Estimated by a model fitted to DFT

| compound | functional | remark | result |
|---|---|---|---|
| Mo(111) grown on Ir$_2$P(110) | ML-predicted r2SCAN+rVV10 | - | ideal work of separation (W$_{sep}$) 4.81 J/m^2 |
| In(110) grown on TaN(10$\bar{1}$0) [P$\bar{6}$m2] | ML-predicted r2SCAN+rVV10 | - | ideal work of separation (W$_{sep}$) 1.08 J/m^2 |
| In(101) grown on V$_3$Ge(111) | ML-predicted r2SCAN+rVV10 | - | ideal work of separation (W$_{sep}$) 2.79 J/m^2 |
| K(110)/Sn-terminated 211 MAX-structured Zr$_2$SnC(0001) interface | ML-predicted r2SCAN+rVV10 | this method has passed no lab check, and failed one on pairs that react | separation work 1.42 J/m^2 |
| TaP(103) grown on TaB(010) | ML-predicted r2SCAN+rVV10 | - | ideal work of separation (W$_{sep}$) 4.89 J/m^2 |
| monoclinic Al$_2$O$_3$(100) grown on ZnAl$_2$Se$_4$(001) | ML-predicted r2SCAN+rVV10 | - | ideal work of separation (W$_{sep}$) 0.47 J/m^2 |
| SnSe(010) [Cmcm] grown on NaBr(110) | ML-predicted r2SCAN+rVV10 | - | ideal work of separation (W$_{sep}$) 0.3 J/m^2 |
| R-3m Y2C(0001) on P63/mmc Ti(10-10) | ML-predicted r2SCAN+rVV10 | - | ideal work of separation (W$_{sep}$) 2.54 J/m^2 |